Surrogate-model predictions

rhombohedral CdCN2(01-12)/tetragonal Si3Ge(110) [diamond structure (100)] interface / ML-predicted r2SCAN+rVV10 / work of separation 1.32 J/m²
orthorhombic Pt3Ge2(100)/tetragonal Hf5Te4(100) interface / ML-predicted r2SCAN+rVV10 / work of separation 1.75 J/m²
cubic Pd3Sn(111)/hexagonal ZrTe(10-11) interface / ML-predicted r2SCAN+rVV10 / work of separation 2.62 J/m²
orthorhombic Ir2Si(100)/tetragonal Sn(100) interface / ML-predicted r2SCAN+rVV10 / work of separation 3.31 J/m²